Learned estimates of DFT results

Compound & Space group & System & Theory & Remark & Result \\
\hline
DyZnSn & P6$_{3}$mc, No. 186 & - & ML-r²SCAN & 4f levels left out & predicted band gap 0.0 eV \\
Hf$_{0.34}$Ge$_{0.33}$Nb$_{0.18}$Ta$_{0.15}$O$_{2.17}$ glass & - & - & ML-r²SCAN+rVV10 & a learned potential made the glass & density 6.2 g/cm³ \\
TiTaSb & Pmm2 & (010) surface & ML-r²SCAN & - & work function 4.1 eV \\
(031) CaAl$_{2}$HfO$_{6}$ surface & Pnnm, No. 58 & from the bulk band edges & ML-HSE06 & - & ionization energy 8.1 eV \\
Co$_{0.95}$Zr$_{0.05}$ glass & - & - & ML-r²SCAN & a learned potential made the glass & density 8.8 g/cm³ \\
stannite Ag$_{2}$CdSnS$_{4}$ & - & platinum substituting for silver ($\mathrm{Pt_{Ag}}$), at the chemical potential limit most favorable to the defect & ML-r²SCAN+rVV10 with HSE06 band edges & further charges may be stable & formation energy with Fermi level in mid gap 1.9 eV \\
Cd0.375Mg0.625Se/GaAs0.125P0.0625Sb0.8125 on Hg0.25Zn0.75Se(001) & - & - & ML-HSE06 with spin–orbit coupling & this method failed a lab check & hole barrier from the first layer into the second -2.1 eV \\
C$_{8}$H$_{5}$N$_{4}$NaO$_{4}$ & P-1, No. 2 & - & ML-r²SCAN+rVV10 & - & hole mass 11 m_e \\
(210) Cs$_{2}$RbBiTe$_{3}$ surface & Pnma, No. 62 & - & ML-r²SCAN & - & adsorption energy of S by r2SCAN 0.0 eV \\
BaGeO$_{3}$(001) [P2$_{1}$2$_{1}$2$_{1}$]/CrGeTe$_{3}$(0001) [R-3] stack & - & - & ML-r²SCAN+rVV10 & this method failed a lab check & work of separation 0.3 J/m² \\
Sr$_{2}$YAg$_{5}$O$_{6}$ & C2/m, No. 12 & - & ML-r²SCAN & - & bulk modulus 89 GPa \\
(10-17) Ba$_{3}$Ti$_{4}$N$_{6}$ surface & R3m, No. 160 & - & ML-r²SCAN & - & surface energy 0.7 J/m2 \\
Te$_{0.53}$Se$_{0.37}$As$_{0.1}$ glass & - & - & ML-r²SCAN+D3 & a learned potential made the glass & formation energy 0.1 eV/atom \\
FrBeSb & P63/mmc & (0001) surface & ML-r²SCAN+rVV10 & - & surface energy 0.4 J/m2 \\
a-Al$_{2}$Hf$_{2}$O$_{7}$ in contact with Ge$_{7}$Sn & - & - & ML-r²SCAN with hybrid band edges & a learned potential made the glass; this method failed a lab check & electron barrier 3.3 eV \\
Sr2ZnSbP & P21/m & (010) surface & ML-r²SCAN+rVV10 & - & surface energy 0.7 J/m2 \\
Ti2CY & P4/mmm & (113) surface & an ML model of the study of adsorption in HSE06 (starting from r²SCAN's structures) & - & adsorption energy of H by HSE06 -1.3 eV \\
Na2NiInF7 & Pnma & - & ML-r²SCAN+U & - & mean electron mass 0.6 m_e \\
Fm-3m Ca(111) on Pnma ThS2(001), fit 2 & - & - & ML-r²SCAN+rVV10 with HSE06 band edges & this method failed a lab check & electron barrier -0.2 eV \\
Ta$_{0.55}$Si$_{0.31}$Mg$_{0.14}$O$_{2.13}$ glass & - & - & ML-r²SCAN+rVV10 & a learned potential made the glass & density 5.6 g/cm³ \\
interface between crystalline Pt$_{3}$Al and a-ZrO$_{2}$ & - & - & ML-r²SCAN & a learned potential made the glass; this method failed a lab check & effective work function 4.8 eV \\
BaSrFe$_{2}$P$_{4}$O$_{14}$ & P2$_{1}$/c, No. 14 & - & ML-r²SCAN+U and HSE06 & - & static permittivity 8 \\
In2P3N7 & C2 & - & ML-r²SCAN & - & predicted band gap 2.4 eV \\
GaAs(100) [F-43m] with a CoAl$_{2}$O$_{4}$(100) [Fd-3m] overlayer, lattice match 2 & - & - & ML-r²SCAN+rVV10 with HSE06 band edges & - & valence offset (film less substrate) -2.0 eV \\
Lu6O5F8 & P1 & - & ML-r²SCAN & - & predicted band gap 5.4 eV \\
interface between Zn$_{3}$Pt and a-Al$_{2}$O$_{3}$, with 4.5 interfacial O atoms per nm² & - & - & ML-r²SCAN & a learned potential made the glass; this method failed a lab check & effective work function 5.0 eV \\
Al$_{0.46}$Si$_{0.3}$Ta$_{0.24}$O$_{1.89}$ glass & - & - & an ML model of a learned potential & - & density 3.9 g/cm³ \\
fcc Sr & - & dilute solid solution of copper & ML-r²SCAN & - & heat of solution from its element 0.9 eV \\
amorphous Zn58In29Al13 oxide & - & - & ML-r²SCAN+rVV10 & a learned potential made the glass & formation energy -1.9 eV/atom \\
LaOS(201) [Cmce]/AlGaN$_{2}$(010) [Pmc2$_{1}$] [wurtzite (10-10)] stack & - & - & ML-r²SCAN+rVV10 & this method failed a lab check & work of separation 1.3 J/m² \\
KCl(110) (rock salt type) covered by Sb(0001) & - & - & ML-r²SCAN+rVV10 with HSE06 band edges & - & electron barrier 3.5 eV \\
monolayer BiOBr on ZrTe2 & - & - & ML-r²SCAN+rVV10 & - & unrelaxed work of separation 0.2 J/m² \\